crystal  space group  case  theory  remark  result
Al2La2SrO7(100) slab  No. 139  from the bulk band edges  ML-r²SCAN  -  ionization potential (IP) 4.62 eV
AgAuCu4  No. 59  -  ML-r²SCAN  -  ΔHf 0.03 eV atom⁻¹
Ag  Fm-3m  dilute Sr solute  ML-r²SCAN  -  impurity solution energy relative to its pure element 0.23 eV
amorphous As85La15 oxide  -  -  ML-HSE06  a learned potential made the glass  predicted bandgap with tail states 4.53 eV